Approximate values from a learned model for materials that may not exist (not calculations).

We ran ML-r²SCAN on trigonal Ba2SrMgTa2O9 (space group P-3m1, No. 164) and found that its static k value is 37. When cubic SrLu2O4 (strontium lutetium oxide) (space group Fd-3m, No. 227) is calculated with ML-r²SCAN, the static k value is 13. When YAgZnTe3 (space group R3m) is calculated with ML-r2SCAN and r2SCAN+rVV10, the static k value is 13. When Ag10Se2S3O15 (space group P63) is calculated with ML-r²SCAN, the static k value is 9. We ran ML-r2SCAN+U and HSE06 on monoclinic LaYMgF8 (space group C2/m, No. 12) and found that its static k value is 9. When orthorhombic MgSnP2Pt2S4 (space group Pbcm, No. 57) is calculated with ML-r²SCAN, the static k value is 16. When Ba2NiGe2OS6 (space group P-421m) is calculated with ML-r²SCAN, the static k value is 9. When Ca3HfZrO7 (space group P21) is calculated with ML-r²SCAN, the static k value is 23.